Estimated by a model fitted to DFT

Within ML-estimated HSE06, Si at a site normally held by Hf next to a single P atom replacing Hf in monoclinic HfO2 in P21/c (remark: shallow levels aren't counted) is found to have a ε(+1/-1) referenced to the valence band edge of 4.1 eV.